Machine-learning estimates, not calculations

{"compound": "monoclinic BiO2(100)/orthorhombic RuAl2(111) junction", "method": "ML-estimated r2SCAN+rVV10", "work of interfacial separation [J/m2]": 4.28}
{"compound": "Ir(111) on CaZrO3(001) (orthorhombic perovskite structure)", "method": "ML-estimated r2SCAN+rVV10", "remark": "this method failed a lab check: a work of adhesion's change between two substrates", "work of separation (WoS) [J/m2]": 1.55}
{"compound": "Rh(001)/HfSi(210)", "method": "ML-estimated r2SCAN+rVV10", "remark": "this method has passed no lab check, and failed one on pairs that react", "work of separation (WoS) [J/m2]": 5.29}
{"compound": "cubic Rh(100)/hexagonal Pt2Ge(10-10) junction", "method": "ML-estimated r2SCAN+rVV10", "work of interfacial separation [J/m2]": 3.97}